Estimated by a model fitted to DFT

ML-r2SCAN+rVV10 gives P-6m2 NbN(10-10) on P63/mmc Ti3Al(20-21) an interface separation energy of 4.21 J/m².
ML-r2SCAN+rVV10 gives a ScB2(0001) (P6/mmm)/Cr3C2(101) (Pnma) stack an interface separation energy of 5.3 J/m².
ML-r2SCAN+rVV10 predicts that an YPt3(100) (Pm-3m)/NiSi(111) (Pnma) stack has an interface separation energy of 4.26 J/m².
ML-r2SCAN+rVV10 gives Au(001) on SiO2(001) (α-cristobalite structure) (remark: this method failed a lab check: a work of adhesion's change between two substrates) a work of interfacial separation per unit area of 1.21 J/m².
ML-r2SCAN+rVV10 predicts that a ScAl3(110) (Pm-3m)/YSi2(001) (I4_1/amd) stack has an interface separation energy of 2.49 J/m².
ML-r2SCAN+rVV10 predicts that a MoP(10-11) (P-6m2)/PtS2(0001) (P-3m1) stack (remark: this method failed a lab check: work of separation) has an interface separation energy of 1.54 J/m².
ML-r2SCAN+rVV10 gives a WB2(0001) (P6_3/mmc)/ThO2(111) (Fm-3m) stack (remark: this method failed a lab check: work of separation) an interface separation energy of 1.61 J/m².
ML-r2SCAN+rVV10 gives a Pd7Se4(110) (P2_12_12)/Ca4Sb2O(001) (I4/mmm) stack (remark: this method failed a lab check: work of separation) an interface separation energy of 1.57 J/m².
ML-r2SCAN+rVV10 gives a CaS(100) (Fm-3m)/BaCu2O2(001) (I4_1/amd) stack an interface separation energy of 1.48 J/m².
ML-r2SCAN+rVV10 gives a BaNb7O9(001) (P4/mmm)/Sr2Si(001) (Pnma) stack (remark: this method failed a lab check: work of separation) an interface separation energy of 1.81 J/m².
ML-r2SCAN+rVV10 gives a ScPt3(100) (Pm-3m)/Rb2Se3(110) (Cmc2_1) stack (remark: this method failed a lab check: work of separation) an interface separation energy of 1.31 J/m².
ML-r2SCAN+rVV10 gives Ccce AuSn4(010) on Pm-3m LaSn3(110) an interface separation energy of 1.11 J/m².
ML-r2SCAN+rVV10 gives a CuS(0001) (P6_3/mmc)/Au(111) (Fm-3m) stack an interface separation energy of 1.42 J/m².
ML-r2SCAN+rVV10 predicts that P42/n Nb3Si(100) on P-6m2 WN(10-10) has an interface separation energy of 2.79 J/m².
ML-r2SCAN+rVV10 predicts that an InP(110) (F-43m)/AlInAs2(112) (P-4m2) [zincblende (110)] stack has an interface separation energy of 1.68 J/m².
ML-r2SCAN+rVV10 gives a Pt3Ge(211) (I4/mcm)/PbO(100) (Pbcm) stack (remark: this method failed a lab check: work of separation) an interface separation energy of 0.76 J/m².
ML-r2SCAN+rVV10 gives a ScPd3(111) (Pm-3m)/PtF4(100) (Fdd2) stack (remark: this method failed a lab check: work of separation) an interface separation energy of 2.33 J/m².
ML-r2SCAN+rVV10 gives a ScSb(100) (Fm-3m)/LaS(100) (Fm-3m) stack an interface separation energy of 1.48 J/m².
ML-r2SCAN+rVV10 predicts that a CaAg(001) (Cmcm)/Mo3Ga(110) (Pm-3n) stack has an interface separation energy of 2.41 J/m².
ML-r2SCAN+rVV10 gives a PrMg(100) (Pm-3m)/Bi2In4S9(100) (P2_1/m) stack (remark: this method failed a lab check: work of separation) an interface separation energy of 2.42 J/m².
ML-r2SCAN+rVV10 predicts that a RuSi(110) (P2_13)/LaAlO3(110) (Pm-3m) stack has an interface separation energy of 1.53 J/m².
ML-r2SCAN+rVV10 gives a MnSb(10-11) (P6_3/mmc)/NbB(111) (Cmcm) stack an interface separation energy of 2.84 J/m².
ML-r2SCAN+rVV10 gives Cd(0001) on BaF2(111) (fluorite structure) (remark: this method failed a lab check: a work of adhesion's change between two substrates) a work of interfacial separation per unit area of 0.39 J/m².
ML-r2SCAN+rVV10 predicts that a Be(0001) (P6_3/mmc)/BaNb4O6(001) (P4/mmm) stack has an interface separation energy of 1.37 J/m².